According to ML-r2SCAN with HSE06 band edges, O on the Se site in ordered MgSe0.2S0.8 in I4/mmm, tetragonal (in the growth that favours it most) (remark: further charges may be stable) has a formation energy ΔEf with the Fermi level at the center of the bandgap of 1.15 eV.
At the ML-RPBE level, a (111)-oriented As3 Ir3 P2 Rh2 Y5 surface in P4mm, tetragonal shows a ΔE_H (RPBE) of -0.59 eV.
At the ML-HSE06 level, Nd1 O8 Rb1 W2 in C2/c, monoclinic shows an optical permittivity ε_opt of 3.80.
According to ML-r2SCAN, Ni18SiSb17 in Cm has an E_f of -0.20 eV/atom.
At the ML model of the study of adsorption in HSE06+D4 (starting from r2SCAN's structures) level, the (12-32) surface of LiCa3VO6 in R-3c shows a hydrogen adsorption energy E_ads at the HSE06-D4 level of -1.30 eV.
At the ML-r2SCAN+rVV10 level, W0.44Y0.44Si0.12O1.964N0.171 glass (remark: a learned potential made the glass) shows a mass density ρm of 5.74 g/cm^3.
According to ML-r2SCAN with hybrid band edges, the amorphous B0.7Er0.3O1.54N0.17/SiGe interface (remark: a learned potential made the glass; this method failed a lab check; 4f levels left out) has a conduction band offset (barrier for electrons) of 2.87 eV.
According to ML-r2SCAN+rVV10 with HSE06 band edges, the Pnma Sn2S3 (101)/P-62m CaP (10-10) interface has a valence band offset of Sn2S3 with respect to CaP of -0.66 eV.
According to ML-r2SCAN+rVV10, K2CoSe2 in Ibam (temperature: 300) has a lattice contribution to the thermal conductivity at 300 K (directional average, single isotope per element, r2SCAN + BTE) of 1.46 W/m-K.
At the ML-r2SCAN level, a (100)-oriented Ge2 Lu2 Pd1 surface in C2/m, monoclinic shows an E_ads(O) from r2SCAN of -2.28 eV.
According to ML-r2SCAN with HSE06 band edges, Au on the O site in C1 K2 O3 in C2/c, monoclinic (remark: further charges may be stable) has an ε(+/0) − Ev of 1.92 eV.
According to ML-r2SCAN+rVV10, single-layer WSi2N4 supported on Ru (10-11) has a Wad (unrelaxed) of 0.61 J/m^2.
According to ML-r2SCAN with HSE06's shift, amorphous Zr86Y14 oxide (remark: a learned potential made the glass; this method failed a lab check) has an estimated Tauc bandgap Eg of 5.11 eV.
According to ML-r2SCAN, Au2 La6 Ni6 Zn1 in Fmm2, orthorhombic has an estimated VBM–CBM gap of 0.00 eV.
According to ML-r2SCAN, Mn2 Pd1 Pt3 in Pmc21, orthorhombic has an intraband plasma frequency of 3.20 eV.
At the ML-r2SCAN level, O14 P4 Sn3 in R-3m, rhombohedral (at 300 K) shows an isotopically pure lattice thermal conductivity of 1.41 W/m-K.
According to ML-r2SCAN+rVV10 with HSE06 band edges, Pnma TlAgTe(100) on I-42m Cu2CdSnS4(001) has a valence band offset of TlAgTe with respect to Cu2CdSnS4 of 0.54 eV.
At the ML-r2SCAN level, B4 Co5 Sr2 in Fmmm, orthorhombic shows an intraband plasma frequency of 2.60 eV.
At the ML-HSE06 level, the (10-11) surface of KBiO2 in R-3m (from the bulk band edges) shows an ionization potential (IP) of 3.91 eV.
At the ML-r2SCAN level, Cu14 Hf3 Si1 Ta21 in P4/mbm, tetragonal (remark: without LO-TO splitting) shows a top zone-centre optical mode of 320 1/cm.
At the ML-r2SCAN level, C16H11ClN2O4 in P-1 (remark: without LO-TO splitting) shows a top zone-centre optical mode of 3156 1/cm.
According to ML-r2SCAN, In2 Li2 S6 Si1 in Cc, monoclinic has an E_f of -1.02 eV/atom.
According to ML-r2SCAN, crystalline Zr3AlN4 on amorphous Al2O3 with 4.5 O/nm² between them (remark: a learned potential made the glass) has a W_sep (unrelaxed) of 4.58 J/m^2.
According to ML-HSEsol, At2 Ce2 Co1 Ge2 Te1 in P321, trigonal (remark: without LO-TO splitting) has a top zone-centre optical mode of 260 1/cm.